One calcium and one tellurium atom with their lattice sites swapped in CaMoO5Te in #61 (charge: 0) was studied in ML-r2SCAN meta-GGA, where its formation energy of a close antisite pair equals 1.98 eV.
One boron and one palladium atom with their lattice sites swapped in Co2Pd6B (cobalt palladium boride) in #225 (charge: 0) was studied in ML-r2SCAN meta-GGA, where its formation energy of a close antisite pair equals 3.28 eV.
One magnesium and one rhodium atom with their lattice sites swapped in BiCoMg3Rh2Ti2 in #51 (charge: 0) was studied in ML-r2SCAN meta-GGA, where its formation energy of a close antisite pair equals 1.42 eV.
One calcium and one thallium atom with their lattice sites swapped in Ca3LaO12Si3Tl in #230 (charge: 0) was studied in ML-r2SCAN meta-GGA, where its formation energy of a close antisite pair equals 1.00 eV.
W and Ti on each other's sites in Ti5WBi2 in I4/mmm (charge: 0) was studied in ML-r2SCAN meta-GGA, where its formation energy of a close antisite pair equals -0.01 eV.
One zinc and one niobium atom with their lattice sites swapped in Nb-Zn compound Nb5Zn in #87 (charge: 0) was studied in ML-r2SCAN meta-GGA, where its formation energy of a close antisite pair equals 0.34 eV.
Within ML-r2SCAN+rVV10, one scandium and one antimony atom with their lattice sites swapped in SbScSe2Te in #10 (charge: 0) is found to have a formation energy of a close antisite pair of -0.03 eV.
Within ML-r2SCAN meta-GGA, Ni and Cr on each other's sites in CrFeNi2 in I-4m2 (charge: 0) is found to have a formation energy of a close antisite pair of 0.02 eV.
Within ML-r2SCAN meta-GGA, one chromium and one zirconium atom with their lattice sites swapped in Ag2Cr2ZrO6 (silver chromium zirconium oxide) in #162 (charge: 0) is found to have a formation energy of a close antisite pair of 0.64 eV.
Within ML-r2SCAN meta-GGA, one germanium and one silicon atom with their lattice sites swapped in GeHf2In5Si3 in #79 (charge: 0) is found to have a formation energy of a close antisite pair of -0.06 eV.
One ytterbium and one niobium atom with their lattice sites swapped in Nb-Yb-W compound Nb7Yb4W4 in #71 (charge: 0) was studied in ML-r2SCAN meta-GGA, where its formation energy of a close antisite pair equals 1.12 eV.
Dy and Mn on each other's sites in Dy2MnPtO6 in P21/c (charge: 0) was studied in ML-r2SCAN meta-GGA, where its formation energy of a close antisite pair equals 1.37 eV.
One cadmium and one sodium atom with their lattice sites swapped in Cd2Na2O6Te in #12 (charge: 0) was studied in ML-r2SCAN meta-GGA, where its formation energy of a close antisite pair equals 0.83 eV.
O and As on each other's sites in As2O3 in Pnma (charge: 0) was studied in ML-r2SCAN+rVV10, where its formation energy of a close antisite pair equals 3.99 eV.
One cadmium and one titanium atom with their lattice sites swapped in TiCdAl2As4 (titanium cadmium aluminum arsenide) in #82 (charge: 0) was studied in ML-r2SCAN meta-GGA, where its formation energy of a close antisite pair equals 0.77 eV.
Within ML-r2SCAN meta-GGA, one indium and one praseodymium atom with their lattice sites swapped in Pr3InO6 (praseodymium indium oxide) in #148 (charge: 0) is found to have a formation energy of a close antisite pair of 1.13 eV.